Surrogate-model predictions

Crystal; Functional; Remark; Work of separation [J/m²]
ScNi₂ (111)/HfC (100) junction; ML-predicted r²SCAN+rVV10; -; 2.98
TaP (001)/monoclinic ZrO₂ (111̄) junction; ML-predicted r²SCAN+rVV10; this method failed a lab check: work of separation; 2.58
I4/mmm Ca2ZnN2(110) on P63mc ZnO(10-10); ML-predicted r²SCAN+rVV10; -; 1.52
YF₃ (111) with a Cd (0001) overlayer; ML-predicted r²SCAN+rVV10; this method failed a lab check: a work of adhesion's change between two substrates; 0.37
V (110)/hexagonal YSi₂ (101̄0) junction; ML-predicted r²SCAN+rVV10; -; 3.9
V₂O₅ (001)/Ag₂GeS₃ (100) junction; ML-predicted r²SCAN+rVV10; -; 0.22
IrGe (011)/IrSi (011) junction; ML-predicted r²SCAN+rVV10; -; 3.85
P4mm PbTiO3(210) on F-43m BeTe(110); ML-predicted r²SCAN+rVV10; -; 0.86